# Predictions of a model fitted to DFT for known or invented materials (not calculations)

amorphous La52Si29Sc19 oxynitride with 30% N was studied in an ML model of a learned potential, where its ρ_mass equals 5.06 g cm⁻³.
Within ML-r²SCAN+rVV10 with HSE06 band edges, CaF2(111) [Fm-3m] deposited on TiS3(001) [P21/m], coincidence cell 2 is found to have a valence-band edge of CaF2 above that of TiS3 of -3.74 eV.
Within ML-r²SCAN with HSE06 band edges, an I antisite on the N site (I_N) in B5 Ca8 I1 N10 in Imma (in the growth environment that most promotes this defect) (remark: further charges may be stable) is found to have a formation energy ΔEf with the Fermi level at the center of the bandgap of 3.31 eV.
Within ML-r²SCAN+rVV10, the (10-12) surface plane of Br5 Li4 Tl1 in P3m1 is found to have a specific surface energy of 0.25 J/m2.